A fitted model's guesses for real and hypothetical materials:

When In16Sb15N in I-43m is calculated with ML-r²SCAN+rVV10, the total magnetic moment per atom is 0.000 Bohr magnetons per atom.

We ran ML-r²SCAN+rVV10 on RuOs2Te6 in Pbca and found that its total magnetic moment per atom is 0.000 Bohr magnetons per atom.